Machine-learning estimates, not calculations

[surrogate r2SCAN] BAs in F-43m, Se atom at an interstitial site, q = +2, zinc-blende: migration enthalpy = 1.98 eV
[ML-predicted HSE06] zinc-blende ZnTe, +3 state of vacancy-assisted F on Te sites (with V_Te): energy barrier for diffusion (excluding formation) = 1.46 eV
[ML-predicted r2SCAN] anatase TiO2, +4 state of mobile interstitial Re: migration barrier = 1.94 eV
[ML-r2SCAN] fcc Al, substitutional Ba on the Al sublattice diffusing with a Al vacancy: migration barrier = 1.65 eV
[ML-HSE06] zinc-blende CdTe, Ti_Cd-V_Cd pair in the -3 charge state: migration energy = 1.43 eV
[ML-HSE06] GaSb in F-43m, Co_int, q = +2, zinc-blende: energy barrier for diffusion (excluding formation) = 0.55 eV
[ML-predicted r2SCAN] NiSi2, Mg on the Si site paired with a Si vacancy, fluorite-type: energy barrier for diffusion (excluding formation) = 1.99 eV
[estimated r2SCAN] ZrO2, Ti_i [+3], monoclinic: kinetic barrier to long-range diffusion = 2.4 eV
[ML-r2SCAN] Al2O3, Fe_Al + V_Al complex, q = -1, θ-phase: migration barrier = 3.03 eV
[ML-HSE06] SiC in P63mc, Co migration by the vacancy mechanism, 4H, on C's site, paired with a vacancy of C, charge +2: migration barrier = 4.85 eV
[ML-r2SCAN] AlAs, S on the As site paired with a As vacancy in charge state 0, zinc-blende: migration barrier = 2.53 eV
[ML-r²SCAN] YOF in R-3m, vanadium migration by the interstitial mechanism, rhombohedral, charge +3: migration barrier = 1.62 eV